A fitted model's guesses for possibly hypothetical materials (not first-principles results)

BiWO4Cl (space group C2) / ML-r2SCAN shifted to the HSE06 gap+SOC / refractive index n_c at 589 nm 2.15
CuSnPS (space group R3m) / ML-r2SCAN shifted to the HSE06 gap / refractive index n_c at 589 nm 3.67
CrReO4 (space group P-1) / ML-r2SCAN+U shifted to the HSE06 gap / refractive index n_c at 589 nm 3.04
SrB2S4 (space group R-3c) / ML-r2SCAN+rVV10 shifted to the HSE06 gap / refractive index n_c at 589 nm 1.96
CdCaF6 (space group R-3) / ML-r2SCAN+U shifted to the HSE06 gap / refractive index n_c at 589 nm 1.96
potassium lutetium tetrafluoride (KLuF4) (space group P2_1) / ML-r2SCAN shifted to the HSE06 gap / refractive index n_c at 589 nm 1.47
Ca3Si2As4 (space group C2/c) / ML-r2SCAN shifted to the HSE06 gap / refractive index n_c at 589 nm 3.62
Ag2TeO5 (space group Cc) / ML-r2SCAN shifted to the HSE06 gap / refractive index n_c at 589 nm 2.37
Ba2LiFeO3S (space group Pmmm) / ML-r2SCAN shifted to the HSE06 gap / refractive index n_c at 589 nm 2.14
Fr4CaBr6 (space group R-3c) / ML-r2SCAN+rVV10 shifted to the HSE06 gap / refractive index n_c at 589 nm 1.74
Hg3In10O18 (space group P-3) / ML-r2SCAN+U shifted to the HSE06 gap / refractive index n_c at 589 nm 2.20
Ba3P2S7 (space group C2/c) / ML-r2SCAN+rVV10 shifted to the HSE06 gap / refractive index n_c at 589 nm 2.25
Hg3HfO2F6 (space group P-3m1) / ML-r2SCAN+rVV10 shifted to the HSE06 gap / refractive index n_c at 589 nm 1.74
CsRb5Te3 (space group Pnma) / ML-r2SCAN shifted to the HSE06 gap / refractive index n_c at 589 nm 2.12
Tl3Cd2SnCl9 (space group P-3m1) / ML-r2SCAN+rVV10 shifted to the HSE06 gap / refractive index n_c at 589 nm 2.12
Sc2NiO4 (space group Cmce) / ML-r2SCAN+U shifted to the HSE06 gap / refractive index n_c at 589 nm 2.05